Estimates for ideal, clean interfaces

ML-predicted r2SCAN+rVV10 run on NbP(101)/CuSe2(101) interface finished: work of interfacial separation = 2.39 J/m2
ML-predicted r2SCAN+rVV10 run on Nb(110) on PdSi(111) (remark: this method has passed no lab check, and failed one on pairs that react) finished: work of separation (WoS) = 3.8 J/m2
ML-predicted r2SCAN+rVV10 run on Pm-3m VRh3(110) on Cmcm Ta3N5(110) (remark: this method failed a lab check: work of separation) finished: work of interfacial separation = 2.81 J/m2
ML-predicted r2SCAN+rVV10 run on Fd-3m NdPt2(100) on I-42d MgGeP2(001) (remark: this method failed a lab check: work of separation) finished: work of interfacial separation = 3 J/m2
ML-predicted r2SCAN+rVV10 run on Nb5N6(0001)/W2C(010) interface finished: work of interfacial separation = 2.74 J/m2
ML-predicted r2SCAN+rVV10 run on CoSn2(100)/Si(100) interface (remark: this method failed a lab check: work of separation) finished: work of interfacial separation = 1.78 J/m2
ML-predicted r2SCAN+rVV10 run on ZrIr3(100)/CoAl2O4(100) interface (remark: this method failed a lab check: work of separation) finished: work of interfacial separation = 3.05 J/m2
ML-predicted r2SCAN+rVV10 run on TiRe(100)/WB2(0001) interface finished: work of interfacial separation = 6.31 J/m2
ML-predicted r2SCAN+rVV10 run on CuSe2(010)/ZnSiN2(010) interface (remark: this method failed a lab check: work of separation) finished: work of interfacial separation = 0.91 J/m2
ML-predicted r2SCAN+rVV10 run on Fe(110) on W2C(101) (remark: this method has passed no lab check, and failed one on pairs that react) finished: work of separation (WoS) = 4.69 J/m2
ML-predicted r2SCAN+rVV10 run on HoTl(100)/Nb5N6(10-10) interface finished: work of interfacial separation = 4.29 J/m2
ML-predicted r2SCAN+rVV10 run on P4/mbm YB4(001) on I4/mmm Sr4As2O(001) (remark: this method failed a lab check: work of separation) finished: work of interfacial separation = 3.02 J/m2
ML-predicted r2SCAN+rVV10 run on body-centered cubic W(110)/Co2FeAl(111) interface finished: work of interfacial separation = 5.15 J/m2
ML-predicted r2SCAN+rVV10 run on P63/mmc Tl(0001) on Fm-3m MgO(100) (remark: this method failed a lab check: work of separation) finished: work of interfacial separation = 0.45 J/m2
ML-predicted r2SCAN+rVV10 run on LaGa2(0001)/YGa2(11-20) interface finished: work of interfacial separation = 2.78 J/m2
ML-predicted r2SCAN+rVV10 run on Rh(111) on PbWO4(101) (remark: this method failed a lab check: a work of adhesion's change between two substrates) finished: work of separation (WoS) = 0.83 J/m2
ML-predicted r2SCAN+rVV10 run on NbC(100)/RbN3(001) interface (remark: this method failed a lab check: work of separation) finished: work of interfacial separation = 0.61 J/m2
ML-predicted r2SCAN+rVV10 run on Pm-3m HoRh(110) on Cmc21 Sr2Nb2O7(010) (remark: this method failed a lab check: work of separation) finished: work of interfacial separation = 1.57 J/m2
ML-predicted r2SCAN+rVV10 run on Pm-3m LuMg(100) on Ibam V6Si5(010) finished: work of interfacial separation = 3.46 J/m2
ML-predicted r2SCAN+rVV10 run on Na2Se(110)/Cu3TaS4(110) interface finished: work of interfacial separation = 0.67 J/m2
ML-predicted r2SCAN+rVV10 run on Fm-3m TiN(100) on Fm-3m LaP(100) (remark: this method failed a lab check: work of separation) finished: work of interfacial separation = 0.98 J/m2
ML-predicted r2SCAN+rVV10 run on C2/m In2Si2O7(110) on R-3m NaLuS2(0001) finished: work of interfacial separation = 0.56 J/m2
ML-predicted r2SCAN+rVV10 run on Rb2Se3(110)/PbTi3O7(001) interface finished: work of interfacial separation = 0.72 J/m2
ML-predicted r2SCAN+rVV10 run on ZnSe(100)/InP(100) interface finished: work of interfacial separation = 1.97 J/m2
ML-predicted r2SCAN+rVV10 run on TiAl(101) on KBr(001) (remark: this method failed a lab check: a work of adhesion's change between two substrates) finished: work of separation (WoS) = 0.49 J/m2
ML-predicted r2SCAN+rVV10 run on FeAl6(100)/Sn(100) interface finished: work of interfacial separation = 1.32 J/m2
ML-predicted r2SCAN+rVV10 run on CuAl(001)/TiPtGe(100) interface (remark: this method failed a lab check: work of separation) finished: work of interfacial separation = 3.13 J/m2
ML-predicted r2SCAN+rVV10 run on Cmcm NbB(001) on I4/mmm In(101) finished: work of interfacial separation = 2.48 J/m2
ML-predicted r2SCAN+rVV10 run on P6/mmm ScB2(10-11) on Ccce AuSn4(001) finished: work of interfacial separation = 1.64 J/m2
ML-predicted r2SCAN+rVV10 run on P4/mmm FePt(101) on C2/c SrSiO3(11-1) (remark: this method failed a lab check: work of separation) finished: work of interfacial separation = 0.77 J/m2
ML-predicted r2SCAN+rVV10 run on Fd-3m YIr2(110) on Fm-3m YH2(110) finished: work of interfacial separation = 3.13 J/m2
ML-predicted r2SCAN+rVV10 run on V3B4(001)/TaO2(101) interface finished: work of interfacial separation = 3.85 J/m2